Surrogate-model predictions

Within ML-r2SCAN+rVV10, P63/mmc C (0001) covered by P6/mmm YCo5 (10-10) is found to have an ideal work of separation (W_sep) of 1.04 J/m².
Within ML-r2SCAN+rVV10, I4/mmm La2BiO2 (101) covered by I4/mmm WSi2 (101) is found to have an ideal work of separation (W_sep) of 1.47 J/m².
P42/mnm SnO2 (100) covered by P4/nmm PbBrF (001) was studied in ML-r2SCAN+rVV10, where its ideal work of separation (W_sep) equals 0.27 J/m².
Within ML-r2SCAN+rVV10, Fm-3m YH2 (110) covered by P63/mmc Ta2GaC (0001) is found to have an ideal work of separation (W_sep) of 2.07 J/m².
Within ML-r2SCAN+rVV10, Fd-3m HfMo2(111) on Pnma LaGaO3(110) (remark: this method failed a lab check: work of separation) is found to have an ideal work of separation (W_sep) of 3.08 J/m².
Pm-3m TiTc(110) on Pm-3m LaSn3(100) was studied in ML-r2SCAN+rVV10, where its ideal work of separation (W_sep) equals 3 J/m².
Pm-3m HoTl(110) on P42/mnm CoGa3(100) was studied in ML-r2SCAN+rVV10, where its ideal work of separation (W_sep) equals 2.26 J/m².
C2/c Nb2O5 (001) covered by I-42d CuAlS2 (101) was studied in ML-r2SCAN+rVV10, where its ideal work of separation (W_sep) equals 0.59 J/m².
P-3m1 SrZn2As2(0001) on P-3m1 Ac2O3(0001) was studied in ML-r2SCAN+rVV10, where its ideal work of separation (W_sep) equals 1.43 J/m².
Pm-3m TiRu (110) covered by P63/mmc Be (0001) was studied in ML-r2SCAN+rVV10, where its ideal work of separation (W_sep) equals 4.12 J/m².
Within ML-r2SCAN+rVV10, a film of Au (001) on Al2O3 (01−12) (corundum type) (remark: this method failed a lab check: a work of adhesion's change between two substrates) is found to have a separation work of 0.87 J/m².
Cmce KO (111) covered by Pm-3m SrHg (100) was studied in ML-r2SCAN+rVV10 (remark: this method failed a lab check: work of separation), where its ideal work of separation (W_sep) equals 0.42 J/m².
P63/mmc BN (0001) covered by R-3m Sb (0001) was studied in ML-r2SCAN+rVV10 (remark: this method failed a lab check: work of separation), where its ideal work of separation (W_sep) equals 0.28 J/m².
Within ML-r2SCAN+rVV10, Immm K2PtS2 (011) covered by Pm-3m VRh3 (110) (remark: this method failed a lab check: work of separation) is found to have an ideal work of separation (W_sep) of 1.31 J/m².
Within ML-r2SCAN+rVV10, a film of Be (0001) on Sr-ended orthorhombic perovskite-type SrZrO3 (010) (remark: this method failed a lab check: a work of adhesion's change between two substrates) is found to have a separation work of 1.02 J/m².
Within ML-r2SCAN+rVV10, P42/mnm IrO2 (100) covered by Ccce AuSn4 (010) is found to have an ideal work of separation (W_sep) of 1.99 J/m².